Estimates for ideal, clean interfaces

At the ML-estimated r2SCAN+rVV10 level, P6222 NbSi2(0001) on Pm-3m ScPt3(111) shows a work of separation of 4.4 J/m².